Machine-learning estimates, not calculations

Task: estimate the ML-estimated HSE06 result for silver in place of one gallium atom next to an extra, interstitial lithium atom in beta-Ga2O3 (remark: shallow levels aren't counted).
Answer: transition level for 0/-1 relative to the VBM 1.45 eV

Task: estimate the estimated HSE06 result for a complex of substitutional In on the Si site and one P atom in place of a host O atom at nearest-neighbour separation in hafnon, HfSiO4 (remark: shallow levels aren't counted).
Answer: +6/+4 level relative to the VBM 0.6 eV

Q: What does ML-estimated HSE06 give for Nb occupying one Y site with Cl occupying one O site as its nearest neighbour in cubic Y2O3 in Ia-3 (remark: shallow levels aren't counted)?
A: The transition level above valence band (+1/0) is 4.91 eV.

Task: estimate the ML-HSE06 result for the nearest-neighbour pair of a single Fe interstitial and substitutional Ge on the In site in InGaZnO4 in P2/m (an ordered alloy) (remark: shallow levels aren't counted).
Answer: +4/+3 level relative to the VBM 0.36 eV

Task: estimate the ML-HSE06 result for the Zr_O-H_i complex in monoclinic ZrO2 (remark: shallow levels aren't counted).
Answer: ε(+1/0) − E_V 3.9 eV

Task: estimate the estimated HSE06 result for the 1NN complex of an interstitial Na atom with a single Li interstitial in silicon (remark: shallow levels aren't counted).
Answer: location of ε(+2/0) above the valence band edge 0.98 eV

Q: What does estimated HSE06 give for the B_Ti-V_O pair in tetragonal SrTiO3 in I4/mcm (remark: shallow levels aren't counted)?
A: The location of ε(+2/+1) above the valence band edge is 0.7 eV.

Q: What does ML-HSE06 give for interstitial Cr next to interstitial Li in zinc-blende InP in F-43m (remark: shallow levels aren't counted)?
A: The +2/+1 ionization level above the VBM is 0.69 eV.

Q: What does ML-predicted HSE06 give for the Fe_Ge-Ga_Ge complex in rutile GeO2 (remark: shallow levels aren't counted)?
A: The -1/-2 level, VBM-referenced is 1.9 eV.

Task: estimate the ML-estimated HSE06 result for gallium at a silicon site beside boron on the carbon site in 3C-SiC (remark: shallow levels aren't counted).
Answer: E(0/-1) − E_VBM 1.04 eV

Task: estimate the ML-predicted HSE06 result for a nearest-neighbor pair of a tin atom occupying a lanthanum site and magnesium at an aluminum site in rhombohedral LaAlO3 (remark: shallow levels aren't counted).
Answer: ε(0/-2) above the valence band maximum 4.02 eV

Task: estimate the surrogate HSE06 result for the Ca_In-V_In complex in c-In2O3 (remark: shallow levels aren't counted).
Answer: thermodynamic +2/+1 level above the valence band 0.38 eV

Task: estimate the ML-HSE06 result for the Cu_Si-Se_O complex in orthorhombic Si2N2O (remark: shallow levels aren't counted).
Answer: transition level above valence band (0/-1) 1.65 eV

Task: estimate the estimated HSE06 result for the 1NN complex of the O-on-Hf substitution with an extra F atom between lattice sites in HfZrO4 in Pc (an ordered alloy) (remark: shallow levels aren't counted).
Answer: +1/0 thermodynamic level (from VBM) 1.44 eV

Task: estimate the surrogate HSE06 result for the 1NN complex of Lu on the Hf sublattice with a vacancy left by a missing O atom in HfO2 in Pca21 (remark: shallow levels aren't counted).
Answer: transition level above valence band (+1/0) 3.94 eV

Task: estimate the ML-predicted HSE06 result for a Cl atom occupying an O site paired with Zr replacing an Al atom in theta-Al2O3 in C2/m (remark: shallow levels aren't counted).
Answer: transition level above valence band (+2/+1) 4.48 eV

Task: estimate the surrogate HSE06 result for the nearest-neighbour configuration of the H interstitial and interstitial F in cubic BN (remark: shallow levels aren't counted).
Answer: ε(+1/0) − E_V 0.28 eV

Q: What does estimated HSE06 give for a nearest-neighbor pair of a Fe atom at an interstitial site and a missing O atom in α-quartz SiO2 (remark: shallow levels aren't counted)?
A: The (0/-1) level measured from the valence band maximum is 7.12 eV.

Q: What does ML-predicted HSE06 give for Ge on La's site next to Mn on La's site in hexagonal La2O3 in P-3m1 (remark: shallow levels aren't counted)?
A: The transition level above valence band (-3/-5) is 4.72 eV.

Task: estimate the ML-HSE06 result for Al on the C sublattice next to Pd on the C sublattice in diamond (remark: shallow levels aren't counted).
Answer: 0/-1 charge-state transition energy above the VBM 2.9 eV

Q: What does ML-HSE06 give for a complex of substitutional cadmium on the gallium sublattice and substitutional tellurium on the nitrogen sublattice in wurtzite GaN in P63mc (remark: shallow levels aren't counted)?
A: The ε(+1/0) referenced to the valence band edge is 0.95 eV.

Q: What does surrogate HSE06 give for tin substituting for silicon paired with a titanium atom occupying a silicon site in beta-Si3N4 (remark: shallow levels aren't counted)?
A: The ε(0/-1) above the valence band maximum is 3.57 eV.

Task: estimate the ML-predicted HSE06 result for Ga on the N site next to Zr substituting for Al in wurtzite AlN (remark: shallow levels aren't counted).
Answer: transition level for +3/+2 relative to the VBM 1.02 eV

Q: What does estimated HSE06 give for a complex of a F atom occupying an As site and an extra, interstitial F atom in zinc-blende GaAs (remark: shallow levels aren't counted)?
A: The ε(+1/-1) − E_V is 1.19 eV.